Estimated by a model fitted to DFT

- NbB(001) [Cmcm] on top of VNi₃(112) [I4/mmm]: estimated r2SCAN+rVV10 work of separation 4.9 J/m²
- Ti₅Al₂C₃(0001) [R3̄m] on top of Ge₂As₂Te₅(0001) [P3̄m1]: estimated r2SCAN+rVV10 (remark: this method failed a lab check: work of separation) work of separation 2.5 J/m²
- Sr₂Nb₂O₇(010) [Cmc2₁] on top of Cu₂GeSe₃(010) [Cc]: estimated r2SCAN+rVV10 work of separation 0.8 J/m²
- ZrGe(010) [Pnma] on top of Ti₅Te₄(110) [I4/m]: estimated r2SCAN+rVV10 work of separation 1.3 J/m²
- P42/mnm IrO2(100) on P4/mbm Nb3B2(111): estimated r2SCAN+rVV10 work of separation 5 J/m²
- Ba₅Ta₄O₁₅(0001) [P3̄m1] on top of B₆P(0001) [R3̄m]: estimated r2SCAN+rVV10 work of separation 0.4 J/m²
- Pb(111) deposited on ilmenite-structured ZnTiO₃(101̄4): estimated r2SCAN+rVV10 (remark: this method failed a lab check: a work of adhesion's change between two substrates) work of separation 0.5 J/m²
- I4/mmm MoSi2(001) on I4/mcm RbN3(001): estimated r2SCAN+rVV10 (remark: this method failed a lab check: work of separation) work of separation 1 J/m²
- CaCO₃(0001) [R3̄c] on top of CaF₂(111) [Fm3̄m]: estimated r2SCAN+rVV10 work of separation 0.7 J/m²
- Be(0001) on BaO-ended BaSnO3(001) (cubic perovskite structure): estimated r2SCAN+rVV10 (remark: this method failed a lab check: a work of adhesion's change between two substrates) work of separation 0.8 J/m²
- V₃S(110) [I4̄2m] on top of Ru(101̄0) [P6₃/mmc]: estimated r2SCAN+rVV10 work of separation 4.9 J/m²
- P63/mmc VP(10-10) on Fd-3m LuIr2(111): estimated r2SCAN+rVV10 work of separation 3.6 J/m²